Neural-network predictions for known or invented materials.

When Ge2 O6 W1 (C2/m, #12) is calculated with ML-r2SCAN+U, the incompressibility is 248 GPa.
We ran ML-r2SCAN on Cu2 V1 Zn1 (P4/mmm, #123) and found that its incompressibility is 140 GPa.